These calculated values have been blurred a little, so none is exact.

For a Σ5(310) CSL boundary in Co (configuration 2) decorated with interstitial H in void 1 and interstitial B in void 3, the segregation energy per defect expected from approximate r2SCAN meta-GGA is -1.06 eV.
According to approximate r²SCAN (Ansatz, on a learned potential's structure, coarse mesh), the segregation energy per defect for the Ru (10-12) GB containing a vacancy at its loose site equals about -0.47 eV.
With the approximate r²SCAN (VASP, on a learned potential's structure, cutoff ev: 450, mesh ang: 32, semicore: True) functional, the segregation energy per defect for the Ru (11-24) grain boundary (structure 2) with C at interstitial site 3 works out to about -0.9 eV.
At the approximate r2SCAN meta-GGA level, the segregation energy per defect for the O-segregated Σ11(113) GB of Cu (4× cell, interstitial position 1) is about -0.50 eV.
If you need the segregation energy per defect for a Σ3(111) grain boundary in W with its roomy atom taken out and its tight atom taken out, approximate r2SCAN meta-GGA gives -3.25 eV.
Approximate r²SCAN (VASP, on a learned potential's structure, cutoff ev: 450, mesh ang: 32) | a Σ5(210) boundary in Cu with O segregated interstitially at positions 1, 2 and 3 | segregation energy per defect | -0.73 eV
The approximate LDA (Quantum ESPRESSO, on a learned potential's structure) segregation energy per defect for a Σ11(113) GB in Ir with interstitial Cl at site 1 is about -1.9 eV.
Property: segregation energy per defect; system: a Σ13(320) boundary in rhodium with one sulfur atom in interstice 1, another replacing the host atom at the tight site and silicon replacing the host atom at the loose site; approximate r²SCAN (VASP, on a learned potential's structure, coarse mesh) value: about -1.22 eV.
With exchange and correlation described by approximate r2SCAN meta-GGA, the segregation energy per defect for the S-doped Σ13(510) W grain boundary (interstitial site 3 + tight substitutional site, 2-fold cell) is about -2.1 eV.
For reference, the approximate r²SCAN (Ansatz, on a learned potential's structure, grain ang: 14, mesh ang: 32, relaxed ang: 10) segregation energy per defect for the Ru(21-30) GB with C_i at site 1 is -1.52 eV.
The value we adopt for the approximate r²SCAN (VASP, on a learned potential's structure, coarse mesh) segregation energy per defect of the Mo Σ5(210) grain boundary with substitutional O at the tight site is about -2.67 eV.
For a Σ5(310) grain boundary in W with substitutional Si at the loose site, the approximate r2SCAN meta-GGA segregation energy per defect is -1.26 eV.
The approximate r²SCAN (VASP, on a learned potential's structure, cutoff ev: 450, mesh ang: 32) prediction for the segregation energy per defect of Cu Σ27(115) with O_i at site 2 and S_Cu at the loose GB site is about -0.1 eV.
Q: What is the approximate LDA (VASP, on a learned potential's structure, mesh ang: 32, spin orbit: True) segregation energy per defect for a Σ3(111) CSL boundary in Ir hosting oxygen in interstitial void no. 2? A: about -1.61 eV.
